Compound & Space group & Functional & Rms Fermi velocity [×10⁵ m/s] \\
\hline
Ni2GeSi & P21/m & ML-r2SCAN & 7.12 \\
rhombohedral Ca$_3$Ni$_8$La & R$\bar{3}$m & ML-r2SCAN & 2.50 \\
rhombohedral Be$_2$Ga$_3$CuPd$_{16}$Au & R32 & ML-r2SCAN & 3.76 \\
orthorhombic Y$_6$Pd$_2$Fe & Immm & ML-r2SCAN & 1.70 \\
tetragonal Ni$_4$RhCu$_4$ & I4/mmm & ML-r2SCAN & 3.48 \\
NiRhZn & P-3m1 & ML-r2SCAN & 4.42 \\
orthorhombic Ca$_2$PdSn$_6$ & Amm2 & ML-r2SCAN & 7.69 \\
monoclinic Ba$_2$BiRhZn & P2$_1$/m & ML-r2SCAN & 3.38 \\
rhombohedral La$_4$CaMg$_2$ & R$\bar{3}$m & ML-r2SCAN & 2.73 \\
tetragonal La$_5$Ir$_2$Au & I4/mcm & ML-r2SCAN & 2.54 \\
monoclinic Al$_{35}$Zn$_{21}$Ga$_5$C$_3$ & C2/m & ML-r2SCAN & 7.20 \\
tetragonal Ca$_2$MgHfZn & P4/mmm & ML-r2SCAN & 3.80 \\